Machine-learning estimates for real and hypothetical materials

barium hafnium oxide Ba4Hf3O10 (space group I4/mmm, #139), point defect Li_Ba; ML-DD-RSH-CAM (remark: further charges may be stable); (0/-) thermodynamic transition level above the valence band edge 1.75 eV
barium aluminum sulfide Ba3Al12S20 (space group C222, #21), point defect Mg_Al; ML-r²SCAN with HSE06 band edges (remark: further charges may be stable); (0/-) thermodynamic transition level above the valence band edge 0.89 eV
Ag3PSe4 (space group Pmn2_1, #31), point defect Si_P; ML-HSE06 hybrid DFT (remark: further charges may be stable); (0/-) thermodynamic transition level above the valence band edge 0.07 eV
iron uranium selenide FeUSe3 (space group Cmcm, #63), point defect V_U; ML-r²SCAN with HSE06 band edges (remark: further charges may be stable); (0/-) thermodynamic transition level above the valence band edge 0.33 eV
sodium lithium arsenide Na2LiAs (space group P6_3/mmc, #194), point defect As_i; ML-r²SCAN with HSE06 band edges (remark: further charges may be stable); (0/-) thermodynamic transition level above the valence band edge 0.76 eV
K2TeO3 (potassium tellurite) (space group P-3, #147), point defect Y_Te; ML-r²SCAN with HSE06 band edges (remark: further charges may be stable); (0/-) thermodynamic transition level above the valence band edge 2.82 eV
Bi2Te3 (space group Cc), Te vacancy; ML-r²SCAN+rVV10 with HSE06 band edges (remark: further charges may be stable); (0/-) thermodynamic transition level above the valence band edge 0.64 eV
indium gallium telluride InGa2Te3 (space group C2/m, #12), point defect As_Te; ML-r²SCAN+rVV10 with HSE06 band edges (remark: further charges may be stable); (0/-) thermodynamic transition level above the valence band edge 0.09 eV